Machine-learning estimates, not calculations

* C15 PrMg2(100)/cubic HfPdSn(110) interface: estimated r²SCAN+rVV10 (remark: this method failed a lab check: work of separation) ideal work of separation (W_sep) 2.43 J/m²
* I4/mmm ZrAl3(101) on P4/mbm Mo3B2(201): estimated r²SCAN+rVV10 ideal work of separation (W_sep) 3.59 J/m²
* P21/m TaSe3(001) on Fm-3m ZrO2(110): estimated r²SCAN+rVV10 (remark: this method failed a lab check: work of separation) ideal work of separation (W_sep) 0.5 J/m²
* cubic Mo3Si(100)/C15 YNi2(100) interface: estimated r²SCAN+rVV10 ideal work of separation (W_sep) 4.35 J/m²
* Pm-3m SrTl(110) on P-4m2 AlInP2(100) [zincblende (110)]: estimated r²SCAN+rVV10 (remark: this method failed a lab check: work of separation) ideal work of separation (W_sep) 1.55 J/m²
* La(111) on W-ended CuAl2-structured W2B(001): estimated r²SCAN+rVV10 (remark: this method has passed no lab check, and failed one on pairs that react) separation work 3.19 J/m²
* P21/c BaO2H2(001) on R-3m CdCl2(0001): estimated r²SCAN+rVV10 ideal work of separation (W_sep) 0.3 J/m²
* trigonal MgI2(01-11)/cubic Ge(100) interface: estimated r²SCAN+rVV10 ideal work of separation (W_sep) 0.47 J/m²
* pyrite-type PdAs2(111)/rhombohedral UO2F2(0001) interface: estimated r²SCAN+rVV10 (remark: this method failed a lab check: work of separation) ideal work of separation (W_sep) 0.66 J/m²
* hexagonal VB2(10-12)/cubic LaS(100) interface: estimated r²SCAN+rVV10 ideal work of separation (W_sep) 2.2 J/m²
* C2/m NbAs2(10-1) on P42/m PdS(110): estimated r²SCAN+rVV10 (remark: this method failed a lab check: work of separation) ideal work of separation (W_sep) 1.43 J/m²
* Sr(001) on TaN(10−10) (tungsten carbide type): estimated r²SCAN+rVV10 (remark: this method has passed no lab check, and failed one on pairs that react) separation work 1.89 J/m²